Crystal  Symmetry  Theory  Remark  Result
amorphous Si48Al29Zr23 oxynitride with 73% N  -  ML-r2SCAN+rVV10  a learned potential made the glass  gravimetric density 3.73 g/cm^3
HfZr2In3  Cmmm  ML-DFT (r2SCAN)  -  shear modulus 58 GPa
Ti3ZnAl (100)  Cmcm  ML-DFT (r2SCAN)  -  electron work function 4.19 eV
BaGa4FeSn4Au2  Cmc21  ML-DFT (r2SCAN)  -  shear modulus 27.7 GPa
RhPt4Zn7  P-3m1  ML-DFT (r2SCAN)  -  plasma energy ħω_p 5.91 eV
α-SrBr2 (001)/cubic SrTiO3 (100) stack  -  ML-r2SCAN+rVV10  this method failed a lab check  work of separation W_sep 0.76 J/m²
BaCu2Al3 (20-21)  P6/mmm  ML-RPBE  -  energy of nitrogen adsorption with the revised Perdew–Burke–Ernzerhof (RPBE) functional -0.90 eV
glassy S0.63Te0.25Ge0.06As0.06  -  ML-r2SCAN+D3  a learned potential made the glass  predicted band gap Eg excluding band-tail states 1.54 eV